Machine-learning estimates for possibly hypothetical materials

formula & theory & mass density [g/cm³] \\
\hline
amorphous Sb24Ge29S47 & an ML model of a learned potential & 4.02 \\
amorphous aluminum yttrium strontium silicon oxide (Al0.49Y0.25Sr0.17Si0.09O1.46) & an ML model of a learned potential & 3.75 \\
a-Se-Te-Si (17 at.% Te and 10 at.% Si, balance Se) & an ML model of a learned potential & 4.17 \\
amorphous Ge22As15Si17Se46 & an ML model of a learned potential & 3.98 \\